{"formula": "BiScO3/Pb0.5Sr0.5HfO3 heterojunction, coherently strained to (001)-oriented PbHfO3", "xc": "an ML model of a dielectric-dependent hybrid + spin-orbit coupling", "remark": "this method failed a lab check", "electron barrier from the first layer into the second [eV]": 0.99}
{"formula": "BaTiO3/PbSnO3 heterojunction, coherently strained to (001)-oriented SrSnO3", "xc": "an ML model of a dielectric-dependent hybrid + spin-orbit coupling", "remark": "this method failed a lab check", "electron barrier from the first layer into the second [eV]": 0.25}